InTi2 (I4/mmm, No. 139) by ML-r²SCAN → states at Fermi level with spin-orbit coupling 0.620 per eV per atom
Gd6Pd4PtSe6 (P-3m1, No. 164) by ML-r²SCAN → states at Fermi level with spin-orbit coupling 0.266 per eV per atom
Li4CuIr3 (C2/m) by ML-r²SCAN → states at Fermi level with spin-orbit coupling 0.372 per eV per atom
Y4MnCo3Ge4 (P-6m2) by ML-r²SCAN → states at Fermi level with spin-orbit coupling 0.526 per eV per atom